Surrogate-model predictions

| Formula | Space group | Case | Method | Result |
|---|---|---|---|---|
| monoclinic HfO2 | P21/c | Na on Hf's site next to S on O's site | estimated DFT-HSE06 | pairing energy (> 0 is attractive) for Fermi level at the conduction band minimum 0.67 eV |
| 4H-SiC | P63mc | Lu on Si's site next to vanadium (V, which isn't a vacancy) on Si's site | ML-estimated DFT-HSE06 | pairing energy (> 0 is attractive) for Fermi level in the middle of the gap 0.42 eV |